Estimates for ideal, clean interfaces

crystal	theory	remark	interfacial work of separation [J/m^2]
R-3c TeO3(0001) on P41212 SiO2(101)	ML-predicted r²SCAN+rVV10	-	2.51
P-3m1 Ta2C(0001) on Pnma BaI2(100)	ML-predicted r²SCAN+rVV10	this method failed a lab check: work of separation	0.89